Estimates for ideal, clean interfaces

When monoclinic Ni5Ge3(100) covered by ζ-Fe2N-type W2C(101) is calculated with ML-estimated r2SCAN+rVV10, the ideal work of separation (W_sep) is 4.69 J/m².
We ran ML-estimated r2SCAN+rVV10 on Pm-3m CuAu3(100) on Pmmn RuB2(110) and found that its ideal work of separation (W_sep) is 3.11 J/m².
When orthorhombic Ag2SO4(111) covered by tetragonal TiAl3(001) is calculated with ML-estimated r2SCAN+rVV10 (remark: this method failed a lab check: work of separation), the ideal work of separation (W_sep) is 2.06 J/m².
When tetragonal BaS3(101) covered by rhombohedral LaCuO2(11-20) is calculated with ML-estimated r2SCAN+rVV10, the ideal work of separation (W_sep) is 0.62 J/m².
When P-31m CaSb2O6(10-12) on R-3m NaN3(01-12) is calculated with ML-estimated r2SCAN+rVV10, the ideal work of separation (W_sep) is 0.71 J/m².
When orthorhombic CoGe2(201) covered by monoclinic Pt3Si(10-1) is calculated with ML-estimated r2SCAN+rVV10, the ideal work of separation (W_sep) is 2.61 J/m².
When cubic CoSi(100) covered by orthorhombic PtSi(100) is calculated with ML-estimated r2SCAN+rVV10, the ideal work of separation (W_sep) is 3.04 J/m².
When orthorhombic In4Te3(010) covered by rhombohedral Ca2PI(10-14) is calculated with ML-estimated r2SCAN+rVV10, the ideal work of separation (W_sep) is 0.36 J/m².
We ran ML-estimated r2SCAN+rVV10 on hexagonal WC(11-20) covered by TiAl3-type NbGa3(101) and found that its ideal work of separation (W_sep) is 3.75 J/m².
We ran ML-estimated r2SCAN+rVV10 on MnP-type PtSi(011) with a Pb(001) overlayer (remark: this method has passed no lab check, and failed one on pairs that react) and found that its separation work is 1.35 J/m².
When Ta-terminated ε-Fe2N-type Ta2N(10−11) with a Ni(001) overlayer is calculated with ML-estimated r2SCAN+rVV10 (remark: this method has passed no lab check, and failed one on pairs that react), the separation work is 5.17 J/m².
When Be(0001) on Y2SiO5(001) (X2 oxyorthosilicate structure) is calculated with ML-estimated r2SCAN+rVV10 (remark: this method failed a lab check: a work of adhesion's change between two substrates), the separation work is 1.09 J/m².
We ran ML-estimated r2SCAN+rVV10 on rhombohedral Ba3As2O8(0001) covered by tetragonal CuAl2(211) (remark: this method failed a lab check: work of separation) and found that its ideal work of separation (W_sep) is 0.48 J/m².
When orthorhombic Al4CO4(010) covered by face-centered cubic Pd(111) is calculated with ML-estimated r2SCAN+rVV10 (remark: this method failed a lab check: work of separation), the ideal work of separation (W_sep) is 1.58 J/m².
When cubic TiRu(110) covered by tetragonal Ti2N(210) is calculated with ML-estimated r2SCAN+rVV10, the ideal work of separation (W_sep) is 4.02 J/m².
When tetragonal BaTiO3(210) covered by tetragonal CuAl2(211) is calculated with ML-estimated r2SCAN+rVV10 (remark: this method failed a lab check: work of separation), the ideal work of separation (W_sep) is 2.05 J/m².